crystal & space group & case & functional & remark & result \\
\hline
GeW₂S₆ & P1̄ & neutral sulfur vacancy defect, sulfur chemical potential at its upper limit & ML-r²SCAN & - & defect formation energy 2.2 eV \\
Sn & I41/amd & dilute La solute & ML-r²SCAN & - & enthalpy of solution from the pure element -1.6 eV \\
LuNi deposited on hafnium silicate & - & - & ML-r²SCAN & a learned potential made the glass & work per unit area to separate the interface without relaxation 2.3 J/m^2 \\
In₃Al₉Mg₄Sr₁₆ & P4/mmm & - & ML-r²SCAN & - & formation energy from the elements -0.2 eV/atom \\
Zn₃MgSe₄ & P4̄3m & copper-on-zinc substitution & ML-r²SCAN with HSE06 band edges & further charges may be stable & charge-state transition level (0/−1) referenced to the VBM 1.2 eV \\
BiErBa₂O₆ & C2/m & carbon-on-bismuth substitution & an ML model of the study of a defect (r²SCAN, against HSE06's band edges) & further charges may be stable & defect formation energy at mid-gap under the most favorable growth conditions 2.8 eV \\
(110)-oriented PbRb₄As₂S₈ surface & Ibam & - & ML-r²SCAN+rVV10 & - & specific surface energy 0.3 J/m^2 \\
fergusonite-type samarium tantalate & - & - & ML-r²SCAN & - & αV/3 at 300 K 9 10⁻⁶/K \\
CaPdF₆(112̄0) [R3̄]/CaPdF₆(011̄2) [R3̄] heterointerface & - & - & ML-r²SCAN+rVV10 with HSE06 band edges & - & hole barrier from the film into the substrate -0.3 eV \\
beryllium selenide (BeSe) & P6₃mc & hydrogen in an interstitial position & an ML model of the study of a defect (r²SCAN, against HSE06's band edges) & further charges may be stable & defect formation energy at mid-gap under the most favorable growth conditions 2.3 eV \\
BeNp₂Sb₄S₄O₈ & I4̄ & - & ML-r²SCAN & - & rigidity modulus 25 GPa \\
In₂AsP(001) covered by scandium diboride & - & - & ML-r²SCAN with HSE06 band edges & this method failed a lab check & Schottky barrier to the conduction band -0.1 eV \\
In₂AsP(110) covered by molybdenum monoboride & - & - & ML-r²SCAN & - & γ_int 1.7 J/m^2 \\
ML bismuth oxybromide contacted by tin(100) & - & - & ML-r²SCAN+rVV10 & - & energy per unit area to separate the interface into unrelaxed slabs 0.3 J/m^2 \\
MgBeTe2 & I-42d & Te on Mg's site & ML-r²SCAN+rVV10 with HSE06 band edges & further charges may be stable & charge-state transition level (0/−1) referenced to the VBM 1.9 eV \\
tungsten diboride (101̄2) [P6₃/mmc] on copper gallium telluride (103) [I4̄2d] & - & - & ML-r²SCAN+rVV10 & this method failed a lab check & ideal work of separation 1.8 J/m^2 \\
crystalline Mo3YN4 on amorphous ZrO2 with 7 O/nm² between them & - & - & ML-r²SCAN & a learned potential made the glass; this method failed a lab check & WF_eff 4.6 eV \\
V₂₁Sc₆C₂₆ & Fm3̄m & - & ML-r²SCAN & - & rigidity modulus 194 GPa \\
Ti₂Si₄S₂N & P3̄1m & N–Ti exchange defect, charge: 0 & ML-r²SCAN & - & ΔE for site exchange of a nearby atom pair 5.9 eV \\
Si₂O₃Cl₂ & R3̄ & - & ML-HSE & - & electronic contribution to the dielectric constant 2.2 \\
ML platinum diselenide contacted by PtTe & - & - & ML-r²SCAN+rVV10 & - & energy per unit area to separate the interface into unrelaxed slabs 0.4 J/m^2 \\
dinickel germanide (101) [Pnma]/magnesium oxide (100) [Fm3̄m] stack & - & - & ML-r²SCAN+rVV10 with HSE06 band edges & this method failed a lab check & Schottky barrier to the conduction band 3.5 eV \\
Cd₄TeP₂Se₆ & I4̄3m & - & ML-r²SCAN & - & incompressibility 36 GPa \\
RbAlTe2 & I4/mcm & - & ML-r²SCAN+rVV10 & - & rigidity modulus 15 GPa \\